Estimated by a model fitted to DFT

## Zn2V2O7 (110) [C2/m] covered by Te (10-10) [P3121]
estimated r2SCAN+rVV10 results
ideal work of separation: 0.27 J m⁻²

## Mg (0001) [P63/mmc] covered by Nb5N6 (0001) [P63/mcm]
estimated r2SCAN+rVV10 results
ideal work of separation: 1.44 J m⁻²

## TiO2 (100) [P42/mnm] covered by SrTl (100) [Pm-3m]
estimated r2SCAN+rVV10 results
remark: this method failed a lab check: work of separation
ideal work of separation: 1.71 J m⁻²

## Cs2TeBr6 (111) [Fm-3m] covered by Cu (100) [Fm-3m]
estimated r2SCAN+rVV10 results
remark: this method failed a lab check: work of separation
ideal work of separation: 0.76 J m⁻²

## La2O2Te (103) [I4/mmm] covered by ThGe (100) [Fm-3m]
estimated r2SCAN+rVV10 results
remark: this method failed a lab check: work of separation
ideal work of separation: 1.43 J m⁻²

## P-62m Pt2Ge(10-10) on P4/nmm SrTiN2(001)
estimated r2SCAN+rVV10 results
remark: this method failed a lab check: work of separation
ideal work of separation: 1.36 J m⁻²

## PbF2 (111) [Fm-3m] covered by Fe3Al2Si4 (010) [Cmcm]
estimated r2SCAN+rVV10 results
remark: this method failed a lab check: work of separation
ideal work of separation: 1.41 J m⁻²

## TaAs (101) [I41md] covered by La (111) [Fm-3m]
estimated r2SCAN+rVV10 results
ideal work of separation: 3.08 J m⁻²

## Ag2O (100) [Pn-3m] covered by PtAl (100) [P213]
estimated r2SCAN+rVV10 results
remark: this method failed a lab check: work of separation
ideal work of separation: 3.17 J m⁻²

## Dy2O2Te (103) [I4/mmm] covered by ScNiSb (110) [F-43m]
estimated r2SCAN+rVV10 results
ideal work of separation: 1.14 J m⁻²

## Ba2Bi2O5 (011) [P21/c] covered by Na (100) [Im-3m]
estimated r2SCAN+rVV10 results
remark: this method failed a lab check: work of separation
ideal work of separation: 0.86 J m⁻²

## Cu (001) on NbN (110)
estimated r2SCAN+rVV10 results
remark: this method has passed no lab check, and failed one on pairs that react
ideal work of separation: 2.97 J m⁻²

## ZrTe (10-11) [P-6m2] covered by NiGe (001) [Pnma]
estimated r2SCAN+rVV10 results
ideal work of separation: 2.34 J m⁻²

## Fm-3m Al(110) on P4/mmm CuAu(110)
estimated r2SCAN+rVV10 results
ideal work of separation: 2.56 J m⁻²

## Pd16S7 (110) [I-43m] covered by TmTl (110) [Pm-3m]
estimated r2SCAN+rVV10 results
ideal work of separation: 3.16 J m⁻²

## Bi2O2Te (101) [I4/mmm] covered by ThO2 (111) [Fm-3m]
estimated r2SCAN+rVV10 results
ideal work of separation: 0.51 J m⁻²